Machine-learning estimates, not calculations

Within ML-r2SCAN+rVV10, the orthorhombic Pd3Te2(110)/cubic LaH2(111) interface is found to have a work of separation of 2.15 J/m². Within ML-r2SCAN+rVV10, the antifluorite Ir2P(100)/tetragonal YSi2(103) interface is found to have a work of separation of 5.48 J/m². the cubic ScAl3(100)/hexagonal Zn(0001) interface was studied in ML-r2SCAN+rVV10, where its work of separation equals 1.71 J/m². Sr(111)/SrVO3(110) (cubic perovskite structure) was studied in ML-r2SCAN+rVV10 (remark: this method has passed no lab check, and failed one on pairs that react), where its work of separation equals 1.51 J/m². Within ML-r2SCAN+rVV10, Pnma MoO3(100) on I4/m XeIF7(001) is found to have a work of separation of 0.09 J/m². Within ML-r2SCAN+rVV10, the cubic Mo3Si(110)/face-centered cubic Al(110) interface is found to have a work of separation of 4.7 J/m². Within ML-r2SCAN+rVV10, the orthorhombic perovskite SrNbO3(010)/cubic TmAu(100) interface is found to have a work of separation of 2.46 J/m². the cubic ZrRh3(100)/face-centered cubic Th(100) interface was studied in ML-r2SCAN+rVV10, where its work of separation equals 4.63 J/m². the orthorhombic Ru2Si(010)/TiSi2(021) (Cmcm) interface was studied in ML-r2SCAN+rVV10, where its work of separation equals 3.94 J/m². I4/m Ti4O5(100) on I4122 CdAs2(100) was studied in ML-r2SCAN+rVV10 (remark: this method failed a lab check: work of separation), where its work of separation equals 1.44 J/m². Within ML-r2SCAN+rVV10, the cubic Ir3Ge7(100)/cubic BaO(100) interface (remark: this method failed a lab check: work of separation) is found to have a work of separation of 1.06 J/m². the cubic TmAu(100)/orthorhombic Ti9Se2(010) interface was studied in ML-r2SCAN+rVV10, where its work of separation equals 2.6 J/m². Ama2 Sr2GeSe4(010) on F-43m ScNiSb(110) was studied in ML-r2SCAN+rVV10, where its work of separation equals 1.58 J/m². the C49 HfGe2(010)/layered perovskite Ca3Ti2O7(100) interface was studied in ML-r2SCAN+rVV10 (remark: this method failed a lab check: work of separation), where its work of separation equals 2.35 J/m². Within ML-r2SCAN+rVV10, the rhombohedral Bi(0001)/antifluorite Na2O(110) interface (remark: this method failed a lab check: work of separation) is found to have a work of separation of 0.47 J/m². Within ML-r2SCAN+rVV10, the tetragonal Pd4S(100)/hexagonal AlN(11-20) interface (remark: this method failed a lab check: work of separation) is found to have a work of separation of 2.63 J/m².